Crystal, Symmetry, Theory, Drude plasma frequency [eV]
Sc6CoCu3, #11, ML-r²SCAN, 1.66